{"compound": "Al72O71N24S", "space_group": "Cm", "method": "ML-r2SCAN", "G [GPa]": 126}
{"compound": "ScNi4Pd", "space_group": "F-43m", "system": "(110) surface", "method": "ML-r2SCAN", "surface energy [J m-2]": 2.18}
{"compound": "BiOBr monolayer contacted by Tl(0001)", "method": "ML-r2SCAN+rVV10", "W_ad (unrelaxed) [J m-2]": 0.34}
{"compound": "amorphous Ta73N27", "method": "ML-r2SCAN", "remark": "a learned potential made the glass", "formation energy per atom (E_form) [eV/atom]": -0.46}
{"compound": "Mg8CuAu2", "space_group": "C2/m", "system": "(101) surface", "method": "ML-r2SCAN", "work function [eV]": 3.69}
{"compound": "Ge7S12F4", "space_group": "P-4", "method": "ML-HSE06", "estimated band gap E_g [eV]": 3.61}
{"compound": "Ni3Mg/a-SiO2 interface", "method": "ML-r2SCAN", "remark": "a learned potential made the glass", "W_sep (unrelaxed) [J m-2]": 1.21}
{"compound": "SnSe monolayer contacted by Pb(110)", "method": "ML-r2SCAN+rVV10 with HSE06 band edges", "remark": "this method failed a lab check", "E_c − E_F at the interface [eV]": 0.60}
{"compound": "ZnSe(100) [F-43m] deposited on Y3TaO7(010) [C2221]", "method": "ML-r2SCAN+rVV10 with HSE06 band edges", "valence band step from Y3TaO7 to ZnSe [eV]": 1.70}
{"compound": "Ce2Li5Sr10Te", "space_group": "C222", "method": "ML-r2SCAN+rVV10", "enthalpy of formation [eV/atom]": -0.16}
{"compound": "amorphous Zr0.56La0.37Si0.07O0.779N0.691", "method": "ML-r2SCAN with HSE06's shift", "remark": "a learned potential made the glass; this method failed a lab check", "estimated optical band gap (Tauc) [eV]": 3.14}
{"compound": "amorphous In42Ag13As8Se37", "method": "ML-r2SCAN+rVV10", "remark": "a learned potential made the glass", "E [GPa]": 41.4}
{"compound": "AuGaSe2", "space_group": "P42/m", "method": "ML-r2SCAN+rVV10", "G [GPa]": 8.1}
{"compound": "Cu6Sn5(001) [C2/c]/Sr2Ru3O10(110) [C2/m] stack", "method": "ML-r2SCAN+rVV10", "remark": "this method failed a lab check", "work of interfacial separation [J m-2]": 2.15}
{"compound": "amorphous Fe58Ba20Co15P7", "method": "ML-r2SCAN", "remark": "a learned potential made the glass", "volumetric mass density [g/cm3]": 6.06}
{"compound": "Gd2HgNi6Sn6Y2", "space_group": "C2/m", "method": "ML-r2SCAN, quasi-harmonic to first order", "average linear CTE at room temperature (r2SCAN) [10⁻⁶/K]": 12.9}
{"compound": "LaCrAuGa2", "space_group": "Imm2", "method": "ML-r2SCAN", "plasma frequency [eV]": 3.07}
{"compound": "PbS6Sr2U", "space_group": "R3", "method": "ML-r2SCAN+rVV10", "G [GPa]": 16.5}
{"compound": "ScAg/β-Ga2O3(-201) interface", "method": "ML-r2SCAN with HSE06 band edges", "remark": "this method failed a lab check", "E_c − E_F at the interface [eV]": -0.27}
{"compound": "amorphous Sr0.4Zr0.31Ti0.29O0.8N0.533", "method": "ML-r2SCAN+rVV10", "remark": "a learned potential made the glass", "formation energy per atom (E_form) [eV/atom]": -2.62}
{"compound": "Cu7Er4Ga2Sn2Ti6", "space_group": "P63mc", "method": "ML-r2SCAN", "remark": "4f levels left out", "estimated band gap E_g [eV]": 0.00}
{"compound": "Hf(0001) on a fluorite-structured NiSi2(110) substrate", "method": "ML-r2SCAN+rVV10", "remark": "this method failed a lab check", "work of separation (WoS) [J m-2]": 3.96}
{"compound": "CrF4Tl", "space_group": "Cmcm", "method": "ML-r2SCAN+U", "electron band mass [mₑ]": 1.60}
{"compound": "P21/m ZrTe3(001) on P21/m V2O5(001)", "method": "ML-r2SCAN+rVV10", "remark": "this method failed a lab check", "work of interfacial separation [J m-2]": 0.35}